Rough figures, taken from calculations and perturbed at random.

When Te substituting for Ge or Si at the Si<sub>0.5</sub>Ge<sub>0.5</sub>/Si(001) heterointerface (1.69×10¹⁴ atoms/cm²) (remark: the alloy is an ordered stand-in) is treated with approximate r2SCAN, the segregation energy (from the interior of Si) is about 0.01 eV.
For the segregation energy (from the interior of In0.5Al0.5As) for Si in place of Al, Ga or In at the interface of In0.5Al0.5As on In0.5Ga0.5As(001) (1.44×10¹⁴ per cm²), the approximate r2SCAN value is -0.2 eV.
The short answer is that the approximate r2SCAN segregation energy (from the interior of Al0.25Ga0.75N) for Al<sub>0.25</sub>Ga<sub>0.75</sub>N on (0001) GaN with S substitution for N at the interface (2.85×10¹⁴ atoms/cm²) is about -0.14 eV.
Method: approximate r2SCAN; property: segregation energy (from the interior of GaAs); structure: Si incorporated on Ga or In sites at the In<sub>0.5</sub>Ga<sub>0.5</sub>P/GaAs(001) heterojunction interface (1.56×10¹⁴ atoms/cm²); value: about -0.17 eV.
The approximate HSE06 segregation energy (from the interior of Si) for Li as an interstitial at the interface of Si0.5Ge0.5 on Si(001) (1.69×10¹⁴ per cm²) (remark: the alloy is an ordered stand-in) is about -0.02 eV.
If you need the segregation energy (from the interior of Ge) for Cu as an interstitial at the interface of Ge on Si(110) (1.59×10¹⁴ per cm²) (remark: another sort of site lies lower), approximate HSE06 gives -0.2 eV.
The table lists the approximate HSE06 segregation energy (from the interior of Al0.25Ga0.75N) for Si incorporated on Al or Ga sites at the Al<sub>0.25</sub>Ga<sub>0.75</sub>N/GaN(0001) heterojunction interface (2.85×10¹⁴ atoms/cm²) as about 0.05 eV.
The approximate r2SCAN number for the segregation energy (from the interior of GaAs) of Sc incorporated on Al or Ga sites at the Al<sub>0.25</sub>Ga<sub>0.75</sub>As/GaAs(001) heterojunction interface (0.78×10¹⁴ atoms/cm²) is about -0.1 eV.
Approximate r2SCAN | Al<sub>0.25</sub>Ga<sub>0.75</sub>As on (001) GaAs with S substitution for As at the interface (1.56×10¹⁴ atoms/cm²) | segregation energy (from the interior of Al0.25Ga0.75As) | about 0.0 eV
Estimated segregation energy (from the interior of GaSb) for InAs on (001) GaSb with Be substitution for Ga at the interface (1.33×10¹⁴ atoms/cm²) (approximate r2SCAN): about -0.1 eV.
The approximate HSE06 segregation energy (from the interior of GaN) for Al<sub>0.25</sub>Ga<sub>0.75</sub>N on (0001) GaN with Se substitution for N at the interface (2.85×10¹⁴ atoms/cm²) is about 0.0 eV.
[approximate r2SCAN] The segregation energy (from the interior of Al0.25Ga0.75As) for Zn incorporated on Al or Ga sites at the Al<sub>0.25</sub>Ga<sub>0.75</sub>As/GaAs(001) heterojunction interface (1.56×10¹⁴ atoms/cm²) is -0.06 eV.
The approximate r2SCAN value of the segregation energy (from the interior of Si) for the Si<sub>0.75</sub>Ge<sub>0.25</sub>/Si(001) interface containing F interstitials (0.84×10¹⁴ atoms/cm²) (remark: the alloy is an ordered stand-in) is 0.0 eV.
